Learned estimates of DFT results for materials that may not exist

Crystal & Symmetry & System & Theory & Remark & Result \\
\hline
CoSi/ZnO(000$\bar{1}$) Schottky contact & - & - & ML-r2SCAN with HSE06 band edges & this method failed a lab check & electron injection barrier -0.16 eV \\
tetragonal Zr$_6$ZnAl & No. 123 & - & ML-r²SCAN & - & heat of formation -0.21 eV atom⁻¹ \\
monoclinic RaPbF$_4$ & No. 14 & - & ML-r2SCAN+rVV10 & - & bulk modulus B 51.6 GPa \\
TiTe$_2$(0001) [P$\bar{3}$m1]/CaF$_2$(111) [Fm$\bar{3}$m], lattice match 2 & - & - & ML-r2SCAN+rVV10 & this method failed a lab check & ideal work of separation (W$_{sep}$) 0.23 J/m² \\
R-3 MgTiO3(0001) on R-3m MgAl2Se4(0001) & - & - & ML-r2SCAN+rVV10 with HSE06 band edges & - & valence band offset (MgTiO$_3$ relative to MgAl$_2$Se$_4$) -1.30 eV \\
tetragonal KGaPo$_2$ & No. 140 & - & ML-r²SCAN & - & estimated E$_{gap}$ 0.62 eV \\
In0.125Ga0.875As0.8125Sb0.1875/In0.6875Al0.125Ga0.1875As0.3125P0.6875 on InP(001) & - & - & ML-HSE06+SOC & this method failed a lab check & conduction band offset (In$_{0.6875}$Al$_{0.125}$Ga$_{0.1875}$As$_{0.3125}$P$_{0.6875}$ relative to In$_{0.125}$Ga$_{0.875}$As$_{0.8125}$Sb$_{0.1875}$) 0.20 eV \\
W(110) [Im$\bar{3}$m]/ZnTe(100) [F$\bar{4}$3m] & - & - & ML-r2SCAN+rVV10 with HSE06 band edges & this method failed a lab check & electron injection barrier 1.56 eV \\
orthorhombic PtNi$_2$Si & No. 62 & neutral Pt monovacancy (VPt), Pt-rich & ML-r²SCAN & - & E$_f$ 1.53 eV \\
rhombohedral HSe & No. 160 & (11$\bar{2}$0) facet & an ML model of the study of adsorption in HSE06 (starting from r2SCAN+rVV10's structures) & - & DFT-HSE06 adsorption energy of atomic carbon 4.67 eV \\
glassy Si$_{0.6}$Al$_{0.4}$O$_x$ & - & - & ML-r²SCAN & a learned potential made the glass & dielectric constant κ (static) 5.06 \\
Ti3Ga on GaAs(001) & - & - & ML-r²SCAN & - & energy per unit interface area 0.15 J/m² \\